# Properties predicted by machine learning for known or invented materials (not simulated directly)

ZnHf$_{20}$V$_6$N$_{27}$ [#166], neutral N vacancy (Vac$_{N}$), μ_N at the N-rich limit by ML-r2SCAN => formation enthalpy 1.30 eV
amorphous hafnium tantalum oxynitride (Ta/(Hf+Ta) = 0.1, N/(N+O) = 0.66) by ML-r2SCAN with HSE06's shift (remark: a learned potential made the glass; this method failed a lab check) => estimated E$_{Tauc}$ 2.95 eV
Zr$_{15}$In$_2$Bi$_4$Te$_{24}$ [#166] by ML-PBEsol => bulk resistivity at room temperature 121 micro-ohm cm
LiDyGe [#189], (11$\bar{2}$0)-oriented surface by ML-RPBE => RPBE-calculated nitrogen adsorption energy ΔE_N* -0.93 eV
Au$_3$In in contact with GaN(000$\bar{1}$) by ML-r2SCAN => interface energy 1.00 J m⁻²
Hf6Ta6Zn6Ru9O49 [R3], (10-10) surface by ML-r2SCAN => ionization energy 5.25 eV
Cd$_3$Si/Al$_2$O$_3$ stack by ML-r2SCAN (remark: a learned potential made the glass) => ideal work of separation with unrelaxed surfaces 0.73 J m⁻²
ErBi$_2$O$_4$Br [#123], at a temperature of 300 K by ML-r2SCAN => isotopically pure lattice thermal conductivity 6.8 W/m-K
hexagonal WN(0001)/monazite NdPO$_4$(011) junction by ML-r2SCAN+rVV10 (remark: this method failed a lab check) => work of separation 1.25 J m⁻²
a-Te$_{0.38}$Sb$_{0.31}$Si$_{0.2}$Ge$_{0.11}$ by an ML model of a learned potential => mass density (ρ) 5.16 g/cm3
amorphous Co77B12Ni6Y5 by ML-r2SCAN (remark: a learned potential made the glass) => mass density (ρ) 8.17 g/cm3
film of trigonal SiTe$_2$(0001) on rhombohedral RbHoS$_2$(10$\bar{1}$4) by ML-r2SCAN+rVV10 with HSE06 band edges (remark: this method failed a lab check; 4f levels left out) => n-type Schottky barrier height 2.56 eV
Ti7Ga3 [C2/m], (201) surface by ML-r2SCAN => surface formation energy 1.96 J m⁻²
Fr$_2$Hg$_3$Au$_4$Se$_6$ [#25] by ML-r2SCAN => average lattice thermal conductivity κ$_L$ at 300 K without isotope scattering (Boltzmann transport equation, r2SCAN) 0.300 W/m-K
K$_2$(N$_3$)Br [#127], temperature: 300 by ML-r2SCAN => average lattice thermal conductivity κ$_L$ at 300 K without isotope scattering (Boltzmann transport equation, r2SCAN) 1.22 W/m-K
a-Bi$_{0.39}$Zn$_{0.35}$In$_{0.26}$O$_{1.32}$ by ML-r2SCAN+rVV10 (remark: a learned potential made the glass) => formation energy per atom (E$_{form}$) -1.49 eV/atom
I4/mmm NbPd3(112) on Cmcm CaSO4(100) by ML-r2SCAN+rVV10 (remark: this method failed a lab check) => work of separation 0.65 J m⁻²
P63/mmc TlInS2(0001) on Fdd2 Ag2O3(010), fit 2 by ML-r2SCAN+rVV10 with HSE06 band edges => valence-band offset (TlInS$_2$ minus Ag$_2$O$_3$) 1.23 eV
AgCu/HfO$_2$ stack by ML-r2SCAN (remark: a learned potential made the glass; this method failed a lab check) => EWF 3.99 eV
K$_2$AgPbBr$_5$ [#36] by ML-r2SCAN+rVV10 => electron effective mass m* 0.76 mₑ
KNa$_2$GdCl$_6$ [#146] by ML-r2SCAN+rVV10 => m$_h$* 11.6 mₑ
Im-3m W(100) on R-3m GeSb2Te4(0001) by ML-r2SCAN+rVV10 with HSE06 band edges (remark: this method failed a lab check) => n-type Schottky barrier height 0.04 eV
Pt2CuIn [P4/mmm] by ML-r2SCAN => bulk resistivity at room temperature 7.5 micro-ohm cm
TlIn$_4$Br$_5$ [#71] by ML-r2SCAN+rVV10 => m$_h$* 0.311 mₑ
monolayer Bi2Te3 on Ta(111) by ML-r2SCAN+rVV10 with HSE06 band edges (remark: this method failed a lab check) => n-type Schottky barrier height -0.59 eV
CdScAsSe [Pmn21] by ML-r2SCAN => elastic shear modulus 18.4 GPa
Mg$_{12}$Zr$_3$GeO$_{20}$ [#7] by ML-r2SCAN => mean linear CTE at 300 K 9.8 ppm/°C
CaSnO$_3$/Ba$_{0.5}$Sr$_{0.5}$TiO$_3$ on a (001) SrHf$_{0.25}$Ti$_{0.75}$O$_3$ substrate by an ML model of a dielectric-dependent hybrid + SOC (remark: this method failed a lab check) => valence-band offset (CaSnO$_3$ minus Ba$_{0.5}$Sr$_{0.5}$TiO$_3$) -1.17 eV
BaTi(PO$_4$)$_2$ [#149] by ML-HSE06 => ion-clamped dielectric constant 3.04
a-Si$_{0.37}$Sn$_{0.3}$In$_{0.18}$Zr$_{0.15}$O$_{1.91}$ by ML-r2SCAN (remark: a learned potential made the glass) => static dielectric constant 11.0
CaGaAlSe4 [Ama2] by ML-r2SCAN+rVV10 => estimated bandgap energy 2.59 eV
fcc Al(100)/monoclinic SrSiO$_3$(11$\bar{1}$) junction by ML-r2SCAN+rVV10 (remark: this method failed a lab check) => work of separation 0.62 J m⁻²